Surrogate-model predictions for known or invented materials

Calculations on cubic BiIn3O6 (Ia-3) with ML-r2SCAN meta-GGA yield a strongest infrared line of 294 cm-1.
Calculations on SrZnTe2 (Pnma) with ML-r²SCAN+rVV10 and r²SCAN yield a strongest infrared line of 136 cm-1.